Surrogate-model predictions

With ML-estimated r2SCAN+rVV10, we obtain for the SrCl₂(110)/ferroelectric orthorhombic HfO₂(110) interface a work of separation of 1.48 J/m².
Calculations on the RuO₂(110)/NaO(101̄0) interface with ML-estimated r2SCAN+rVV10 (remark: this method failed a lab check: work of separation) yield a work of separation of 1.42 J/m².